Estimated by a model fitted to DFT

formula & method & remark & W$_{sep}$ [J/m^2] \\
\hline
P21/c Co2Al9(001) on I41md TaP(101) & estimated r2SCAN+rVV10 & - & 3.23 \\
cubic CoGa(110) grown on cubic antiperovskite Na$_3$OCl(100) & estimated r2SCAN+rVV10 & this method failed a lab check: work of separation & 0.96 \\
P4mm BaTiO3(100) on Fd-3m Si(111) & estimated r2SCAN+rVV10 & - & 1.97 \\
orthorhombic SrBi$_2$Ta$_2$O$_9$(110) grown on tetragonal NiF$_2$(110) & estimated r2SCAN+rVV10 & - & 0.89 \\
B1 NdSb(100) grown on trigonal Tm$_2$O$_2$S(0001) & estimated r2SCAN+rVV10 & this method failed a lab check: work of separation & 1.13 \\
Cmcm TiSi2(010) on I4/mmm Ba4As2O(110) & estimated r2SCAN+rVV10 & this method failed a lab check: work of separation & 0.88 \\
Pm-3m HoTl(111) on C2/m TaSb2(10-1) & estimated r2SCAN+rVV10 & - & 2 \\
Fe(110) on SiO2(0001) (quartz structure) & estimated r2SCAN+rVV10 & this method failed a lab check: a work of adhesion's change between two substrates & 0.37 \\
tetragonal Ta$_2$Ni(101) grown on orthorhombic ScSi(001) & estimated r2SCAN+rVV10 & - & 3.58 \\
tetragonal WSi$_2$(001) grown on cubic ErSb(100) & estimated r2SCAN+rVV10 & - & 1.68 \\
hexagonal WSe$_2$(0001) grown on orthorhombic SrGa$_2$Te$_4$(010) & estimated r2SCAN+rVV10 & - & 0.3 \\
Ru(0001)/Li$_2$O(110) interface & estimated r2SCAN+rVV10 & this method failed a lab check: a work of adhesion's change between two substrates & 1.4 \\
P4/mmm CoPt(001) on P-3m1 TiSe2(0001) & estimated r2SCAN+rVV10 & - & 1.67 \\
Pm-3m BaNbO3(100) on Fm-3m MgS(100) & estimated r2SCAN+rVV10 & this method failed a lab check: work of separation & 0.92 \\
cubic TbHg(110) grown on L12 ThRh$_3$(111) & estimated r2SCAN+rVV10 & - & 3.05 \\
B2 SmRh(111) grown on D0a Cu$_3$Al(001) & estimated r2SCAN+rVV10 & - & 3.29 \\
cubic LaCd(111) grown on cubic HfO$_2$(111) & estimated r2SCAN+rVV10 & this method failed a lab check: work of separation & 1.18 \\
cubic LaSn$_3$(100) grown on body-centered cubic Na(100) & estimated r2SCAN+rVV10 & - & 0.93 \\
CoAl(110) on GeO2(100) (rutile structure) & estimated r2SCAN+rVV10 & this method failed a lab check: a work of adhesion's change between two substrates & 1.58 \\
cubic RbCl(100) grown on PuBr3-type DyCl$_3$(021) & estimated r2SCAN+rVV10 & - & 0.16 \\
CuAu-I-type MnPt(101) grown on α-GaF$_3$(0001) & estimated r2SCAN+rVV10 & this method failed a lab check: work of separation & 1.21 \\
CsCl-type TiTc(100) grown on cubic SiC$_2$N$_4$(100) & estimated r2SCAN+rVV10 & this method failed a lab check: work of separation & 2.14 \\
tetragonal Ta$_2$B(001) grown on orthorhombic SiS$_2$(110) & estimated r2SCAN+rVV10 & this method failed a lab check: work of separation & 1.21 \\
CuPd(110)/NiSi$_2$(110) interface & estimated r2SCAN+rVV10 & this method has passed no lab check, and failed one on pairs that react & 3.66 \\